Estimates for ideal, clean interfaces

Rh (001) on CrB-structured VB (111); estimated r2SCAN+rVV10 (remark: this method has passed no lab check, and failed one on pairs that react); W_sep 5.86 J/m²
R-3m NaHF2(01-12) on P63/mmc MoS2(0001); estimated r2SCAN+rVV10; W_sep 0.2 J/m²
hexagonal CdS (11-20)/RbLaO2 (0001); estimated r2SCAN+rVV10; W_sep 0.29 J/m²
cubic PbTiO3 (100)/CuInSe2 (101); estimated r2SCAN+rVV10; W_sep 0.61 J/m²
P4/mbm V3B2(110) on P63mc MgTe(11-20); estimated r2SCAN+rVV10 (remark: this method failed a lab check: work of separation); W_sep 1.72 J/m²
SrIn2O4 (100)/BaPdS2 (110); estimated r2SCAN+rVV10; W_sep 1.17 J/m²
Pt(001) on ZrC(001) (rock salt structure); estimated r2SCAN+rVV10 (remark: this method has passed no lab check, and failed one on pairs that react); W_sep 3.91 J/m²
Ti2AlC (0001)/CuAlS2 (101); estimated r2SCAN+rVV10 (remark: this method failed a lab check: work of separation); W_sep 2.69 J/m²
P21/c Pb2O3(10-2) on Pbam PbZrO3(011); estimated r2SCAN+rVV10; W_sep 1.03 J/m²
FeNi3 (110)/Nb3Au (100); estimated r2SCAN+rVV10; W_sep 4.51 J/m²
PdSb2 (100)/NaMgAs (001); estimated r2SCAN+rVV10 (remark: this method failed a lab check: work of separation); W_sep 0.49 J/m²
C2221 BaNb2O6(010) on I-42d CuAlS2(110); estimated r2SCAN+rVV10; W_sep 1.13 J/m²
I4/mmm TiAl3(101) on Pnma ThS2(011); estimated r2SCAN+rVV10 (remark: this method failed a lab check: work of separation); W_sep 1.7 J/m²
Fe2B (001)/SrCO3 (101); estimated r2SCAN+rVV10 (remark: this method failed a lab check: work of separation); W_sep 0.68 J/m²
trigonal GeO2 (10-11)/Rb2PbCl6 (110); estimated r2SCAN+rVV10; W_sep 0.32 J/m²
HoHg (100)/Ba2TiO4 (10-1); estimated r2SCAN+rVV10 (remark: this method failed a lab check: work of separation); W_sep 1.78 J/m²